Surrogate-model predictions

Crystal, System, Functional, Binding energy (positive if they attract) (Fermi level at mid-gap) [eV]
CuAu-type InGaAs2, "P-Si pair (PGa–SiIn), ordered mixed crystal", estimated HSE06, -0.29